According to ML-r²SCAN+rVV10, amorphous Si$_{0.82}$B$_{0.16}$Al$_{0.02}$O$_{0.52}$N$_{0.93}$ (remark: a learned potential made the glass) has an elastic modulus (E) of 180 GPa.

At the ML-r²SCAN+rVV10 level, amorphous Ge36Te56S8 (remark: a learned potential made the glass) shows an elastic modulus (E) of 23.2 GPa.

According to ML-r²SCAN+rVV10, amorphous Al$_{55}$N$_{25}$C$_{20}$ (ρ = 2.512 g/cm³) (remark: a learned potential made the glass) has an elastic modulus (E) of 218 GPa.

At the ML-r²SCAN+rVV10 level, amorphous Al63Hf32La5 oxide (remark: a learned potential made the glass) shows an elastic modulus (E) of 146 GPa.

At the ML-r²SCAN+rVV10 level, amorphous Bi$_{2}$O$_{3}$–Ta$_{2}$O$_{5}$ (55 mol% Bi$_{2}$O$_{3}$, 45 mol% Ta$_{2}$O$_{5}$) (remark: a learned potential made the glass) shows an elastic modulus (E) of 64 GPa.

At the ML-r²SCAN+rVV10 level, amorphous Al80Fe20 oxynitride with 6% N (remark: a learned potential made the glass) shows an elastic modulus (E) of 153 GPa.

According to ML-r²SCAN+rVV10, amorphous B53Nb40H7 at 3.092 g/cm³ (remark: a learned potential made the glass) has an elastic modulus (E) of 463 GPa.

According to ML-r2SCAN, amorphous Fe$_{68}$Co$_{16}$B$_{11}$Ge$_{5}$ (remark: a learned potential made the glass; the modulus is about 15% above a fully relaxed glass's) has an elastic modulus (E) of 153 GPa.